Q: What does ML-hybrid DFT (HSE06) give for Ca4HoO(BO3)3 (Aem2)?
A: The electronic permittivity is 2.91.